Machine-learning estimates for materials that may not exist (not simulated directly)

- Y10MnAl4Ni5Ag4 in P2/m: ML-DFT-PBEsol electron-phonon resistivity at 300 K 102 μΩ cm
- gallium antimonide (110) covered by PtSn4: ML-DFT-r2SCAN interface energy per unit area 0.5 J m-2
- CsZr4Se8 in R-3m, neutral vacant Se site (Va_Se), selenium-rich environment: ML-r2SCAN+rVV10 formation enthalpy 3.8 eV
- Tl2Zn4W4SeO16F6 in C2/m: ML-r2SCANh high-frequency dielectric constant ε∞ 3.5
- amorphous Si41C33H26 oxide: ML-r2SCAN+rVV10 (remark: a learned potential made the glass) ΔEf -2.5 eV/atom
- WSe2O6 in R3m: ML-DFT-HSE06 high-frequency dielectric constant ε∞ 4.1
- amorphous Al0.8Si0.2O1.6 on Ge: ML-r2SCAN with hybrid band edges (remark: a learned potential made the glass; this method failed a lab check) CBO (Al0.8Si0.2O1.6 relative to Ge) 3.2 eV
- lanthanum dialuminide in Cmmm: ML-DFT-r2SCAN electron-phonon resistivity at 300 K 52 μΩ cm